Ag4Cd2Al3 (space group R3m, #160) by ML-r2SCAN → product of resistivity and electron mean free path along the least favourable axis 15.4 ×10⁻¹⁶ Ω m²